Estimates, from a fitted model

For each compound: ML-estimated forbidden gap [eV]; ML-estimated enthalpy of formation [eV atom⁻¹]; ML-estimated Debye temperature [K]; ML-estimated polycrystalline bulk modulus [GPa]; ML-estimated total thermal conductivity [W/(m K)]
Fe(ISe3)3: 1.44 -0.09 146 17 1.04
Ag3PO1.72Te2.28 (space group Pmn2_1): 1.34 -0.57 140 32 0.422
La2Nd2V2SeO10: 2.23 -3.23 376 110 1.45
Yb0.7Ge0.3S: 1.57 -1.78 262 69 1.47
La0.06Y0.94H0.2O1.4: 5.02 -3.61 460 140 2.62
CuAlBr3.4Cl0.6: 4.22 -1.19 154 16 0.58
Ag1.75Na0.25O: 1.56 -0.35 172 66 1.05
TeP: 1.15 0.02 195 26 2.81